# A fitted model's guesses for materials that may not exist (not simulated directly)

When orthorhombic Zr2V6P2W2C5 in Cmcm is calculated with ML-DFT-r2SCAN, the reflectance (λ = 450 nm) is 48.3 %.